{"formula": "La2ScSbO7", "sg": "Imma", "xc": "ML-r²SCAN", "conduction-band effective mass [m_e]": 0.59}
{"formula": "crystalline HfAlN2 on top of Al2O3", "xc": "ML-r²SCAN", "remark": "a learned potential made the glass; this method failed a lab check", "effective gate work function φ_m,eff [eV]": 3.44}
{"formula": "gallium sodium vanadium fluoride Ga2NaV3F12", "sg": "R-3", "xc": "ML-HSE06", "estimated band gap E_g [eV]": 1.11}
{"formula": "BaSnO3/PbHf0.5Ti0.5O3 heterojunction (substrate: CaHf0.75Ge0.25O3(001))", "xc": "an ML model of a dielectric-dependent hybrid+SOC", "remark": "this method failed a lab check", "CBO (PbHf0.5Ti0.5O3 relative to BaSnO3) [eV]": 1.07}
{"formula": "Ca-Al compound Ca2Al3", "sg": "P-3m1", "xc": "ML-r²SCAN, from the Fermi surface", "mean plasma energy ħω_p [eV]": 3.73}
{"formula": "Ba-Ag-Sn compound Ba5Ag2Sn", "sg": "I4/mcm", "xc": "ML-r²SCAN", "resistivity ρ at 300 K [uOhm cm]": 162}
{"formula": "amorphous Te24.2Ba5.9Ta4.5O65.5", "xc": "ML-r²SCAN", "remark": "a learned potential made the glass", "ε_s": 20.1}
{"formula": "terbium rhodium germanide TbRh2Ge2", "sg": "I4/mmm", "xc": "ML-r²SCAN", "remark": "4f levels left out", "estimated band gap E_g [eV]": 0.00}